Estimated by a model fitted to DFT

1. ScPt3 (110) (Pm-3m)/NbAs2 (20-1) (C2/m) junction: surrogate r2SCAN+rVV10 work of separation 3.14 J/m²
2. Pt (111) (Fm-3m)/VP (10-10) (P63/mmc) junction: surrogate r2SCAN+rVV10 work of separation 3.73 J/m²
3. MnPt (110) (P4/mmm)/ZrAl3 (101) (I4/mmm) junction: surrogate r2SCAN+rVV10 work of separation 3.6 J/m²
4. LiPb (10-11) (R-3m)/CdAs2O6 (10-10) (P-31m) junction: surrogate r2SCAN+rVV10 (remark: this method failed a lab check: work of separation) work of separation 2.24 J/m²